Estimates for ideal, clean interfaces

According to ML-predicted r2SCAN+rVV10, δ-Ni2Si(101)/bcc Mo(110) has a work of separation of 4.79 J/m².

According to ML-predicted r2SCAN+rVV10, orthorhombic KAs(001)/rhombohedral RbIO3(11-20) has a work of separation of 0.65 J/m².

At the ML-predicted r2SCAN+rVV10 level, Fm-3m YH2(110) on Immm Sr2PdO3(001) (remark: this method failed a lab check: work of separation) shows a work of separation of 1.8 J/m².

At the ML-predicted r2SCAN+rVV10 level, cubic ZrRu(100)/monoclinic ZrTe3(001) shows a work of separation of 2.68 J/m².

At the ML-predicted r2SCAN+rVV10 level, I-4 Ni3P(110) on Fm-3m Ca(111) shows a work of separation of 2.43 J/m².

According to ML-predicted r2SCAN+rVV10, fcc Cu(111)/cubic MgSe2(110) (remark: this method failed a lab check: work of separation) has a work of separation of 1.59 J/m².

At the ML-predicted r2SCAN+rVV10 level, Pbcn FeAl3Si2(100) on R-3m RbSmS2(10-14) (remark: this method failed a lab check: work of separation) shows a work of separation of 0.79 J/m².

According to ML-predicted r2SCAN+rVV10, monoclinic NbSe3(10-1)/hexagonal Zn(0001) has a work of separation of 0.43 J/m².

At the ML-predicted r2SCAN+rVV10 level, D022 NbGa3(101)/cubic LaRh2(111) shows a work of separation of 3.22 J/m².

At the ML-predicted r2SCAN+rVV10 level, Nb(110) on ZnAl2O4(001) (spinel structure) (remark: this method failed a lab check: a work of adhesion's change between two substrates) shows a work of separation of 1.61 J/m².

At the ML-predicted r2SCAN+rVV10 level, hexagonal TaSi2(10-11)/rhombohedral AlF3(01-12) (remark: this method failed a lab check: work of separation) shows a work of separation of 0.52 J/m².

According to ML-predicted r2SCAN+rVV10, cubic OsSi(110)/rhombohedral AlF3(10-14) has a work of separation of 0.58 J/m².

At the ML-predicted r2SCAN+rVV10 level, hexagonal MoS2(0001)/SiC(111)A (F-43m) shows a work of separation of 1.13 J/m².

According to ML-predicted r2SCAN+rVV10, rutile IrO2(100)/cubic DyH2(111) has a work of separation of 4.16 J/m².

At the ML-predicted r2SCAN+rVV10 level, a film of CuAu(101) on RhSi(110) (FeSi type) (remark: this method has passed no lab check, and failed one on pairs that react) shows a work of separation of 2.61 J/m².

At the ML-predicted r2SCAN+rVV10 level, rhombohedral PrAlO3(11-20)/tetragonal InGaSb2(100) [zincblende (110)] shows a work of separation of 0.82 J/m².

At the ML-predicted r2SCAN+rVV10 level, a film of Ca(111) on Nb2O5(110) (B-type pentoxide type) (remark: this method failed a lab check: a work of adhesion's change between two substrates) shows a work of separation of 2.97 J/m².

At the ML-predicted r2SCAN+rVV10 level, C2/c Ta6S(10-1) on P2/c InTaO4(110) (remark: this method failed a lab check: work of separation) shows a work of separation of 2.32 J/m².

According to ML-predicted r2SCAN+rVV10, monoclinic BiO2(100)/orthorhombic MoO3(100) has a work of separation of 0.24 J/m².

At the ML-predicted r2SCAN+rVV10 level, I4/mmm Y2BiO2(101) on Fm-3m CaF2(111) (remark: this method failed a lab check: work of separation) shows a work of separation of 0.87 J/m².

According to ML-predicted r2SCAN+rVV10, Pnma Co2Si(001) on P6/mmm MgB2(10-10) has a work of separation of 4.8 J/m².

At the ML-predicted r2SCAN+rVV10 level, hexagonal La(0001)/tetragonal Ta2Ni(211) shows a work of separation of 3.04 J/m².

According to ML-predicted r2SCAN+rVV10, cubic FeNi3(110)/tetragonal La2O2Te(103) (remark: this method failed a lab check: work of separation) has a work of separation of 1.49 J/m².

At the ML-predicted r2SCAN+rVV10 level, A15 Nb3Au(100)/cubic Nb3Ge(110) shows a work of separation of 4.69 J/m².

According to ML-predicted r2SCAN+rVV10, hexagonal Sc5Si3(10-10)/orthorhombic NiFe2O4(100) [spinel (110)] (remark: this method failed a lab check: work of separation) has a work of separation of 3.59 J/m².

At the ML-predicted r2SCAN+rVV10 level, Pnma YF3(010) on P21/m ZrSe3(001) shows a work of separation of 0.24 J/m².

At the ML-predicted r2SCAN+rVV10 level, cubic LaZn(110)/orthorhombic Ca2Ge(011) (remark: this method failed a lab check: work of separation) shows a work of separation of 1.29 J/m².

According to ML-predicted r2SCAN+rVV10, tetragonal Hf3Si2(100)/B2 HoRh(100) has a work of separation of 4.6 J/m².

At the ML-predicted r2SCAN+rVV10 level, Cmcm ScSi(111) on F-43m BeSe(110) (remark: this method failed a lab check: work of separation) shows a work of separation of 0.9 J/m².

At the ML-predicted r2SCAN+rVV10 level, orthorhombic Au2O3(110)/cubic CaS(100) shows a work of separation of 2.52 J/m².

According to ML-predicted r2SCAN+rVV10, P-6m2 NbN(10-11) on P63/mmc NiSb(10-10) has a work of separation of 2.47 J/m².

According to ML-predicted r2SCAN+rVV10, orthorhombic NiSi(001)/rhombohedral RbLaO2(10-14) (remark: this method failed a lab check: work of separation) has a work of separation of 1.3 J/m².